1. (201) Pr2GeO2S3 surface [Pnma, #62]: ML-r2SCAN+rVV10 (remark: 4f levels left out) ionization potential 5.47 eV
2. amorphous Si39Al31Ti30 oxynitride with 6% N: ML-r²SCAN (remark: a learned potential made the glass) static dielectric constant ε_0 9.0
3. a-Al0.6Hf0.4O1.46N0.16/Si stack: ML-r2SCAN with hybrid band edges (remark: a learned potential made the glass; this method failed a lab check) conduction band offset (CBO, Al0.6Hf0.4O1.46N0.16 relative to Si) 1.43 eV
4. triuranium octaoxide [P21, #4]: ML-r2SCAN+U compression modulus 126 GPa
5. Pd (110)/MoS2 monolayer: ML-r2SCAN+rVV10 with HSE06 band edges (remark: this method failed a lab check) Φ_Bn 0.91 eV
6. Ce2ZrS6 [C2/m, #12], Ce self-interstitial, optimal growth conditions for forming the defect: ML-r2SCAN+rVV10 with HSE06 band edges (remark: further charges may be stable) defect formation enthalpy with the Fermi energy at midgap -0.04 eV
7. Ba5OS4 [I-4m2], (001) surface: ML-r²SCAN specific surface energy 0.34 J m⁻²
8. InAlAs (In content 87.5%)/InGaAs (In content 62.5%) heterojunction on a (001) GaAs substrate: ML-HSE06 + spin-orbit coupling (remark: this method failed a lab check) valence-band offset (In0.875Al0.125As minus In0.625Ga0.375As) 0.01 eV
9. In24GaAl7Sb32 [P1, #1]: ML-r2SCANh estimated bandgap 0.97 eV
10. (001) CaCrGd2O7 surface [P-1, #2]: ML-r2SCAN+U specific surface energy 0.70 J m⁻²
11. Cs3Pu2Br9 [P-3m1, #164]: ML-HSE estimated bandgap 3.26 eV
12. SrAu4Ru4 [P42/nmc]: ML-r²SCAN ħω_p 3.55 eV